# Predictions of a model fitted to DFT for known or invented materials

Within ML-r2SCAN with HSE06 band edges, Li on Nd's site in LiTlNd2Mo4O16 in C2/c (in the growth that favours it most) (remark: further charges may be stable) is found to have a formation energy with Fermi level in mid gap of 1.92 eV. Cd-site In in HgCd2Te3 in Cmc21 (growth conditions giving the lowest defect formation energy) was studied in ML-r2SCAN+rVV10 with HSE06 band edges (remark: further charges may be stable), where its formation energy with Fermi level in mid gap equals -0.04 eV.